Machine-learning estimates, not calculations

P4/mmm BaNb$_{4}$O$_{6}$(100) on a R-3m PtCoO$_{2}$(01-12) substrate; estimated r²SCAN+rVV10; work of separation: 3.1 J/m²
Fm-3m Rb$_{2}$S(111) on a Fm-3m Li$_{3}$Sb(111) substrate; estimated r²SCAN+rVV10; work of separation: 0.5 J/m²